Ba2SiO4 (space group Pnma), In atom occupying a Si lattice site, in the growth that favours it most by ML-r²SCAN with HSE06 band edges (remark: further charges may be stable) → formation energy with the Fermi level at midgap 0.4 eV
C9H16B10O (space group P-1), B-site vacancy, in the growth that favours it most by ML-r²SCAN with HSE06 band edges (remark: further charges may be stable) → formation energy with the Fermi level at midgap 2.7 eV
Hf2Y2O5Se2 (space group I4/mmm), Br atom occupying a Se lattice site, in the growth that favours it most by ML-r²SCAN with HSE06 band edges (remark: further charges may be stable) → formation energy with the Fermi level at midgap 0.0 eV
GaInAs2 (space group P-4m2), C atom occupying a Ga lattice site, in the growth that favours it most by ML-r²SCAN+rVV10 with HSE06 band edges (remark: further charges may be stable) → formation energy with the Fermi level at midgap 2.9 eV
MgBe3Te4 (space group Pmn21), F on Te's site by an ML model of the study of a defect (r²SCAN, against HSE06's band edges, with one trapped carrier's self-interaction removed) (remark: further charges may be stable) → defect formation energy E_f (E_F at midgap, most favorable chemical potentials) 2.3 eV
Ge2SnS4 (space group P2_1/c), Sn self-interstitial, in the growth that favours it most by ML-r²SCAN+rVV10 with HSE06 band edges (remark: further charges may be stable) → formation energy with the Fermi level at midgap 1.6 eV
C12H18S6 (space group R-3), S-site vacancy, in the growth that favours it most by ML-r²SCAN+rVV10 with HSE06 band edges (remark: further charges may be stable) → formation energy with the Fermi level at midgap 1.1 eV
SnIn2ZnP4 (space group I-42m), Fe atom occupying a Sn lattice site, in the growth that favours it most by ML-r²SCAN with HSE06 band edges (remark: further charges may be stable) → formation energy with the Fermi level at midgap 1.6 eV
Mg3TeO6 (space group R-3), F atom occupying an O lattice site, in the growth that favours it most by ML-r²SCAN with HSE06 band edges (remark: further charges may be stable) → formation energy with the Fermi level at midgap 0.6 eV
Sr9Br4Cl2O24 (space group Pmm2), O vacancy, in the growth that favours it most by ML-r²SCAN with HSE06 band edges (remark: further charges may be stable) → formation energy with the Fermi level at midgap 0.4 eV
CsInBr2F2 (space group Fm-3m), K on Cs's site, in the growth that favours it most by ML-r²SCAN with HSE06 band edges (remark: further charges may be stable) → formation energy with the Fermi level at midgap 0.4 eV
MgZnSe2 (space group Cm), P on Se's site, in the growth that favours it most by ML-r²SCAN+rVV10 with HSE06 band edges (remark: further charges may be stable) → formation energy with the Fermi level at midgap 0.9 eV
In2Hg5S8 (space group C2), S-site vacancy, in the growth that favours it most by ML-r²SCAN+rVV10 with HSE06 band edges (remark: further charges may be stable) → formation energy with the Fermi level at midgap 0.6 eV
Ag2GeS3 (space group Cmc2_1), H interstitial by an ML model of the study of a defect (r²SCAN, against HSE06's band edges) (remark: further charges may be stable) → defect formation energy E_f (E_F at midgap, most favorable chemical potentials) 1.0 eV
AlGa2N3 (space group Imm2), H interstitial, in the growth that favours it most by ML-r²SCAN with HSE06 band edges (remark: further charges may be stable) → formation energy with the Fermi level at midgap 1.8 eV
BaGe7P10 (space group P1), Ba-site vacancy, in the growth that favours it most by ML-r²SCAN with HSE06 band edges (remark: further charges may be stable) → formation energy with the Fermi level at midgap 1.8 eV
Sc2CaS4 (space group Pnma), Pr atom occupying a Ca lattice site, in the growth that favours it most by ML-r²SCAN with HSE06 band edges (remark: further charges may be stable) → formation energy with the Fermi level at midgap -0.8 eV
Be6YRhB6O18 (space group P-1), Rh-site vacancy, in the growth that favours it most by ML-r²SCAN with HSE06 band edges (remark: further charges may be stable) → formation energy with the Fermi level at midgap 2.3 eV
Bi2LaLi2Na (space group P-3m1), H interstitial by an ML model of the study of a defect (r²SCAN+rVV10, against HSE06's band edges) (remark: further charges may be stable) → defect formation energy E_f (E_F at midgap, most favorable chemical potentials) 1.0 eV
AlGaF6 (space group R-3), Si atom occupying a Ga lattice site, in the growth that favours it most by ML-r²SCAN with HSE06 band edges (remark: further charges may be stable) → formation energy with the Fermi level at midgap -0.9 eV
Ag2Cr2TiSe6 (space group P-31m), interstitial H by an ML model of the study of a defect (r²SCAN+rVV10, against HSE06's band edges) (remark: further charges may be stable) → defect formation energy E_f (E_F at midgap, most favorable chemical potentials) 1.6 eV
Ag2Ga2TeSe3 (space group C2), F on Se's site, in the growth that favours it most by ML-r²SCAN+rVV10 with HSE06 band edges (remark: further charges may be stable) → formation energy with the Fermi level at midgap 1.4 eV
Mg4Se3S (space group Pmn2_1), N atom occupying a S lattice site, in the growth that favours it most by ML-r²SCAN+rVV10 with HSE06 band edges (remark: further charges may be stable) → formation energy with the Fermi level at midgap 1.2 eV
CdSnAsP (space group I212121), interstitial Cu by an ML model of the study of a defect (r²SCAN+rVV10, against HSE06's band edges) (remark: further charges may be stable) → defect formation energy E_f (E_F at midgap, most favorable chemical potentials) 0.9 eV
KBa2SbS5 (space group I4/mcm), K on S's site, in the growth that favours it most by ML-r²SCAN+rVV10 with HSE06 band edges (remark: further charges may be stable) → formation energy with the Fermi level at midgap 1.9 eV
Be3Ge2SiAs6 (space group Fdd2), H interstitial by an ML model of the study of a defect (r²SCAN+rVV10, against HSE06's band edges) (remark: further charges may be stable) → defect formation energy E_f (E_F at midgap, most favorable chemical potentials) 2.0 eV
AlNaC (space group P4/nmm), Ta atom occupying a C lattice site, in the growth that favours it most by ML-r²SCAN with HSE06 band edges (remark: further charges may be stable) → formation energy with the Fermi level at midgap 5.6 eV
Bi3Mg3La (space group R-3), Fe atom occupying a Mg lattice site, in the growth that favours it most by ML-r²SCAN+rVV10 with HSE06 band edges (remark: further charges may be stable) → formation energy with the Fermi level at midgap 1.5 eV
KGe2O2 (space group C2/m), F atom occupying an O lattice site, in the growth that favours it most by ML-r²SCAN with HSE06 band edges (remark: further charges may be stable) → formation energy with the Fermi level at midgap 1.2 eV
MoWS4 (space group Amm2), Zr atom occupying a W lattice site, in the growth that favours it most by ML-r²SCAN+rVV10 with HSE06 band edges (remark: further charges may be stable) → formation energy with the Fermi level at midgap 1.4 eV
Dy2O3 (space group P4_2/nmc), Dy antisite on the O site, in the growth that favours it most by ML-r²SCAN with HSE06 band edges (remark: further charges may be stable) → formation energy with the Fermi level at midgap 0.5 eV
Ga2Zn3CdAg2S8 (space group P1), F atom occupying a S lattice site, in the growth that favours it most by ML-r²SCAN with HSE06 band edges (remark: further charges may be stable) → formation energy with the Fermi level at midgap 1.2 eV